Pa3PN4 (space group Cmcm, orthorhombic) was studied in ML-DFT (r2SCAN), where its energy of cohesion equals 7.1 eV/atom.
A neutral N vacancy in Ba3Ca2Sn2N6 (space group C2/c) (N-rich) was studied in ML-DFT (r2SCAN), where its unrelaxed formation energy E_f equals 1.8 eV.
Ba3Mn4Co12O32 (space group C2, monoclinic) (evaluated at temperature T = 300 K) was studied in ML-r2SCAN+U, where its wavenumber below which vibrational modes carry 50% of the heat current equals 79 cm⁻¹.
Within ML-DFT (r2SCAN), V9Ge2Ru5 (space group R32) is found to have a 11 component of the elastic stiffness tensor in Voigt notation of 399 GPa.
Al4InCo3Cu2As6S16 (space group I-4, tetragonal) was studied in ML-DFT (r2SCAN), where its polaronic hole mass equals 2.0 mₑ.
RhMnF4 (space group I41md, tetragonal) was studied in ML-r2SCAN+U, where its ab-plane hole mass equals 5 mₑ.
Within ML-DFT (r2SCAN), NaCoSn3 (space group Amm2) is found to have a ħω of the lowest plasmon of 13 eV.
Within ML-DFT (r2SCAN), MnZn5NiPt (space group I4/mmm) is found to have an imaginary part of the dielectric constant due to interband transitions at 2 eV of 18.
La4OsTl (space group F-43m) was studied in ML-DFT (r2SCAN), where its tensile modulus equals 47 GPa.
Within ML-DFT (r2SCAN), SrLa3Mg2Cr2O12 (space group C2, monoclinic) is found to have a Weiss temperature of 30 K.
Cu3Co3SnS8 (space group P-4, tetragonal) was studied in ML-DFT (r2SCAN), where its maximum clamped-film piezoelectric constant e_31,f equals 0.11 C/m².
Hf3RhGe2C (space group Fd-3m, cubic) was studied in ML-DFT (r2SCAN), where its magnetization M equals 0.00 μB/atom.
Within ML-DFT (r2SCAN), Np2Pd3Sn (space group C2/m, monoclinic) is found to have a transport spin polarisation of -20 %.
Within ML-DFT (r2SCAN), Nb6V9Ru9Au4 (space group P4/mmm) is found to have an imaginary part of the dielectric constant due to interband transitions at 3 eV of 26.
RbBa3TlS2O16 (space group P-1) was studied in ML-DFT (r2SCAN), where its conduction-band density-of-states effective mass equals 2.4 mₑ.
Within ML-r2SCAN+rVV10 with HSE06 band edges, Sb on the Sn site in CaSn2F6 (space group P-1, triclinic) (in the growth regime where the defect forms most readily) (remark: further charges may be stable) is found to have a formation energy (charge +1, Fermi level at VBM) of -1.5 eV.